All results below come from a machine-learned surrogate that estimates what the named method would give; none is a calculation or measurement. Some random noise has been added.

For the nearest-neighbour pair of an extra Cl atom between lattice sites and interstitial F in wurtzite ZnO (remark: all defects neutral), the ML-HSE06 pairwise binding energy is 1.6 eV.
System: the interface between Nb(110) and Ti-ended Ti5Si3(0001) (Mn5Si3 structure) containing S at an areal density of 13.9 nm^-2 (remark: not checked against measurements); functional: ML-r2SCAN; work of separation: about 2.85 J/m2.
What does ML-HSE06 give for the binding energy (neutral pair relative to its separate neutral parts, positive if bound) of a single Mn atom replacing Mo paired with one Br atom in place of a host S atom at nearest-neighbour distance in monolayer MoS2? about 1.5 eV.
In the case of a layer of Ir(111) on a substrate of K2NiF4-type Sr2TiO4(001) with F impurities at 8.7e14 cm⁻² sandwiched between them (remark: this method failed a lab check: a work of adhesion's change between two substrates), the relaxed work of adhesion from ML-r2SCAN+rVV10 is 1.6 J/m².
Checked the ML-HSE06 association energy (energy released on pairing, with all species neutral) for a pair of adjacent defects in anatase TiO2 comprising the Zn interstitial and F substituting for O and got 0.2 eV.
